These calculated values have been blurred a little, so none is exact

Crystal & System & Theory & Energy lowering upon pairing, Al_Hf(-1) + v_O(+2) → Al_Hf–v_O(+1) [eV] \\
\hline
polar orthorhombic HfO2 & nearest-neighbor pair of a V_O vacancy and substitutional Al on the Hf sublattice & approximate HSE06 & 1.6 \\